Machine-learning estimates, not calculations

- Sc (0001)–TaSi2 (11−21) interface: ML-r2SCAN+rVV10 (remark: this method has passed no lab check, and failed one on pairs that react) interfacial work of separation 3.93 J/m²
- LiZn (100) [Fd-3m] with a LaCuO3 (01-12) [R-3c] overlayer: ML-r2SCAN+rVV10 interfacial work of separation 4.1 J/m²
- Fd-3m HfW2(110) on P42/mnm Ti2N(110): ML-r2SCAN+rVV10 interfacial work of separation 4.54 J/m²
- Ir (111)–MgB-ended MgB2 (10−14) interface: ML-r2SCAN+rVV10 (remark: this method has passed no lab check, and failed one on pairs that react) interfacial work of separation 3.6 J/m²